Properties predicted by machine learning for materials that may not exist

formula & symmetry & case & functional & ΔE for site exchange of a nearby atom pair [eV] \\
\hline
rhombohedral La-Al-V-Zn compound LaAl$_{2}$V$_{2}$Zn & No. 166 & (Zn_Al + Al_Zn) defect complex, charge: 0 & ML-r2SCAN & 0.16 \\
hexagonal zirconium iridium germanide (ZrIr$_{3}$Ge$_{4}$) & No. 176 & (Ge_Ir + Ir_Ge) defect complex, charge: 0 & ML-r2SCAN & 2.09 \\